Estimates, from a fitted model

For each compound: ML-estimated E_g [electron volts]; ML-estimated Debye characteristic temperature [kelvins]; ML-estimated melting temperature [K]; ML-estimated thermal conductivity [W/(cm K)]; ML-estimated enthalpy of formation [eV/atom]
KEuPO0.1S3.9: 2.3, 220, 1100, 0.0118, -1.4
Cr0.98Pd0.02FeBi2O6: 2.0, 330, 1400, 0.0226, -1.6
Bi1.96Gd0.04MgO6: 1.9, 400, 1400, 0.095, -1.4
Ba0.47Sr0.53TiO3: 3.4, 470, 2000, 0.0424, -3.4
KAuCl3: 1.7, 140, 620, 0.0079, -1.1
SbAgS2O8: 3.8, 270, 750, 0.0107, -1.3
SbP2N3SO10: 4.4, 290, 680, 0.0208, -1.5
Ba3Sn0.2Bi2.8Se8: 0.9, 180, 1300, 0.0052, -1.2